Surrogate-model predictions for real and hypothetical materials (not first-principles results).

When the (100) surface of Ca4CoHf5Ti5TaO28 in P1 (from the bulk band edges) is calculated with ML-DFT-HSE06, the ionization potential is 7.48 eV.

When F-43m ScPtSb(110) on Fm-3m KBr(100) is calculated with ML-r²SCAN+rVV10 with HSE06 band edges, the valence band step from KBr to ScPtSb is 4.47 eV.

We ran ML-DFT-r2SCAN on amorphous Si83Mg17 oxide (remark: a learned potential made the glass) and found that its energy of formation is -2.91 eV/atom.

When orthorhombic Mg2NiLa in Cmmm is calculated with ML-DFT-r2SCAN, the intrinsic resistivity at 300 K is 35.4 micro-ohm cm.

We ran ML-r²SCAN with HSE06 band edges on the TaB2/BAs(001) interface (remark: this method failed a lab check) and found that its n-SBH is 1.20 eV.

We ran ML-DFT-r2SCAN on MoBP glass (atomic ratio Mo:B:P = 75:11:14) (remark: a learned potential made the glass) and found that its formation energy E_f is -0.02 eV/atom.

We ran ML-DFT-r2SCAN on tetragonal In4RhCaSi2 in P4/mmm and found that its intrinsic resistivity at 300 K is 28.5 micro-ohm cm.

We ran ML-r²SCAN+rVV10 on amorphous Si–Y–O–N (23.8 at.% Si, 12.8 at.% Y, 56.4 at.% O and 7 at.% N) (remark: a learned potential made the glass) and found that its formation energy E_f is -3.06 eV/atom.

When the Er5Si3/O-terminated diamond(001) interface is calculated with ML-r²SCAN with HSE06 band edges (remark: this method failed a lab check; 4f levels left out), the n-SBH is 3.52 eV.

When the (100) surface of YMnCrO5 in P21/c (from the bulk band edges) is calculated with ML-r²SCAN+U, the ionization potential is 4.93 eV.

We ran ML-r²SCAN+rVV10 on amorphous GeSiSbS (atomic ratio Ge:Si:Sb:S = 17:6:28:49) (remark: a learned potential made the glass) and found that its formation energy E_f is -0.23 eV/atom.

We ran ML-r²SCAN+rVV10 with HSE06 band edges on cubic K2SiF6(111) on rhombohedral RbLuO2(0001) and found that its valence band step from RbLuO2 to K2SiF6 is -6.79 eV.